Rough figures, taken from calculations and perturbed at random.

The approximate DFT-r2SCAN three-dimensional migration energy for diffusion of interstitial titanium in InP (#216, zinc-blende, 2+ charge state, unpaired electrons: 2) is 1.00 eV.
The approximate r2SCAN+rVV10 result for the ideal work of separation (W_sep) of hexagonal Ta₂AlC(0001) on a trigonal Ta₂C(0001) substrate is about 6.94 J m-2.
Evaluating the valence band offset (bottom layer relative to the top layer) for a bilayer with MoTeSe on top of GeSe (remark: this method failed a lab check: barrier for holes) with approximate r2SCAN+rVV10 with HSE06 band edges gives 0.39 eV.
The short answer is that the approximate DFT-HSE06 metastable donor ionization energy (+/0) for F on O's site in theta-Al2O3 (C2/m) is 0.08 eV.
With approximate r2SCAN+rVV10 with HSE06 band edges, the conduction band offset (top layer relative to the bottom layer) for a bilayer with WTe₂ on top of MoSeS is about 0.30 eV.
The entry for Ca on Zr's site next to a vacancy of O in monoclinic ZrO2 (P21/c) records the approximate DFT-r2SCAN relative energy of the most stable configuration found at 4.57 Å separation (q = 0, closest pair set to zero) as 0.70 eV.
The approximate r2SCAN+rVV10 prediction for the unrelaxed work of adhesion of monolayer BiOCl on Bi(01-12) is 0.63 J m-2.
The approximate DFT-r2SCAN relative energy of the most stable configuration found at 4.51 Å separation (q = +2, closest pair set to zero) for F on O's site next to Ge on Y's site in cubic Y2O3 (Ia-3) is about 0.63 eV.
Checked the approximate DFT-HSE06 pairing energy for neutral defects (positive if bound) for Ge on Y's site next to Ge on Y's site in cubic Y2O3 (Ia-3) and got about 2.58 eV.
For reference, the approximate DFT-r2SCAN relative energy of the most stable configuration found at 4.42 Å separation (q = 0, closest pair set to zero) for N on O's site next to Ta on Hf's site in HfO2 (Pca21) is 0.56 eV.
The entry for monolayer ZrSe3 on TiC(100) records the approximate r2SCAN+rVV10 unrelaxed work of adhesion as about 0.92 J m-2.
Approximate DFT-r2SCAN | migration of the Ge_Ga–V_Ga pair in GaP (#216, zinc-blende, 2- charge state) | three-dimensional migration energy | about 2.32 eV
For an oxygen–hafnium defect pair (Oᵢ–Hf_Si) in β-N₄Si₃ (#176) (remark: the host may rearrange around O_i(-2)), the pairing energy for Fermi level in the middle of the gap (positive if bound) at the approximate DFT-HSE06 level of theory is 0.85 eV.
Property: metastable transition level ε(2-/3-) measured from the VBM; system: a hydrogen–vacancy defect pair (Hᵢ–V_O) in HfO₂ (#29); approximate DFT-HSE06 value: about 5.61 eV.
The approximate DFT-r2SCAN data give the unrelaxed W_sep for the a-Al₂O₃–crystalline W₃Hf interface, with 2 interfacial O atoms per nm² (remark: a learned potential made the glass) as about 2.75 J m-2.
Within approximate HSE06 + spin-orbit coupling, the conduction band offset (second layer relative to the first layer) for the Al₀.₃₇₅Ga₀.₆₂₅As₀.₃₇₅P₀.₆₂₅/GaP heterojunction, (110) orientation, at the in-plane lattice constant of GaP comes to about 0.3 eV.
If you need the valence band offset (film relative to the substrate) for a trigonal GeO₂(101̄0)/cubic ZnGa₂O₄(111) junction, approximate r2SCAN+rVV10 with HSE06 band edges gives about -1.3 eV.
Note that the approximate DFT-r2SCAN ΔE_seg (deepest site) for the Mo(F) alloy at 600 K is about -3.20 eV.
